| compound | space group | functional | electronic permittivity |
|---|---|---|---|
| cubic InPtHfLi | F-43m | ML-r2SCAN | 17 |
| tetragonal Mo₃Pr₂O₁₂ | P-42₁m | ML-HSE06 | 3.1 |
| CuGeO3 | Pmma | ML-HSE06 | 3.4 |
| orthorhombic URaO₄ | Pbcm | ML-HSE06 | 4.0 |
| rhombohedral RuK₄F₆ | R-3c | ML-HSE06 | 2.1 |
| orthorhombic RhInZnO₄ | Imma | ML-HSE06, on the structure from r2SCAN | 4.7 |
| tetragonal Se₂O₅ | P4₂/nmc | ML-r2SCAN | 3.4 |
| orthorhombic KMgPO₄·6H₂O | Pmn2₁ | ML-HSE06 | 2.2 |